Estimated by a model fitted to DFT

According to estimated HSE06, the nearest-neighbour pair of F substituting for O and Re on the Hf sublattice in HfO2 in Pca21 has a binding energy (positive if they attract) (F_O(+1) + Re_Hf(+2) → F_O–Re_Hf(+3)) of -0.35 eV.